Surrogate-model predictions

With ML-r2SCAN+rVV10, we obtain for TaNi2(110) with a V(110) overlayer a W_sep of 4.9 J/m^2.
With ML-r2SCAN+rVV10, we obtain for TiAl(101) bonded to TiAl-ended antiperovskite-type Ti3AlC(001) (remark: this method has passed no lab check, and failed one on pairs that react) a W_sep of 3.1 J/m^2.